Wherever a method is named below, the value is a machine-learned estimate of what it would give, not a calculation or measurement. Some random noise has been added.

According to ML-HSE06, the binding energy for the Cu-on-Zn substitution and the Mg_Zn substitutional defect on neighbouring sites in zinc-blende ZnSe (remark: all defects neutral) equals 0.81 eV.
Within the ML-HSE06 approximation, the pair stabilization energy (energy saved by combining two neutral defects into a neutral complex) for the nearest-neighbour configuration of a single Cu atom replacing Zn and one Ru atom in an interstitial position in ZnS takes the value 3.6 eV.
Evaluating the film-substrate work of separation (including relaxation, with the impurity remaining on the surface where it is more stable) for Ni(111) deposited over 10.0 O atoms per square nanometre on Hf-ended orthorhombic perovskite-type SrHfO3(010) (remark: not checked against measurements) with ML-r2SCAN gives 0.74 J/m2.
For a system consisting of the Au(001)/TiSi(110) (FeB structure) junction incorporating 6.3e14 Al atoms per square centimetre (remark: not checked against measurements), the ML-r2SCAN work of separation is 1.9 J/m².
[ML-HSE06] The association energy (energy released on pairing, with all species neutral) for interstitial Mn paired with a single Co atom replacing Sc at nearest-neighbour distance in bixbyite Sc2O3 is 1.65 eV.
When the Zn_Si substitutional defect at the SiGe(110) face beneath a layer of Yb (remark: an idealized interface) is treated with ML-r2SCAN, the interfacial segregation energy is -1.6 eV.
Checked the ML-HSE06 binding energy (energy released when two neutral defects form a neutral pair) for the Sc_i defect directly beside an extra Ru atom between lattice sites in SiGe, ordered as zinc blende (the real alloy is random) and got 1.0 eV.
For the first-neighbour pair formed by one Pt atom in an interstitial position and the Cr-on-Ga substitution in β-Ga2O3, ML-HSE06 gives the pairing energy (isolated neutral defects minus neutral pair, positive if bound) as 1.5 eV.
With the ML-r2SCAN functional, the relaxed film-substrate work of separation for CuAu(101) on C54-type TiSi2(111) with 1.5 atoms of O per square nanometre trapped beneath the film (remark: not checked against measurements) works out to 1.9 J/m².
Next is the Ru(0001)-on-fluorite-type CdF2(111) interface carrying 12.6 atoms of F per square nanometre (remark: this method failed a lab check: a work of adhesion's change between two substrates), where ML-r2SCAN+rVV10 puts the relaxed work of separation at 0.5 J/m².
In the case of the interface between Os(0001) and anti-CdI2-type Ta2C(01-12) containing 3/4 ML of Cl (remark: not checked against measurements), the interfacial work of separation from ML-r2SCAN is 0.3 J/m2.
Here the relaxed interfacial work of separation for a film of Os(0001) on ZrO2(101) (tetragonal zirconia structure) with 0.86 ML of C at the interface (remark: not checked against measurements) is given by ML-r2SCAN as 0.80 J/m².
The neutral binding energy (referenced to the two isolated neutral defects, positive if pairing is favoured) for a complex of a single Pt interstitial and the Pt interstitial at nearest-neighbour separation in SiGe (F-43m), according to ML-HSE06, is 0.8 eV.
Evaluating the neutral complex binding energy for a substitutional C atom next to the Pt-on-Ge substitution in Ge (Fd-3m) with ML-HSE06 gives 0.1 eV.
The predicted interfacial work of separation for Nb(110) deposited over N at 0.75 monolayer coverage on BaO-ended cubic perovskite-type BaTiO3(001) (remark: this method failed a lab check: a work of adhesion's change between two substrates), using ML-r2SCAN+rVV10, is 1.1 J/m2.
Within the ML-r2SCAN approximation, the dopant segregation energy (best interface site relative to the semiconductor interior, negative if the interface is preferred) for a single As atom replacing Si located at the Si(111)/Ti3Ga (relaxed from COD 1523233) boundary (remark: an idealized interface) takes the value -1.1 eV.
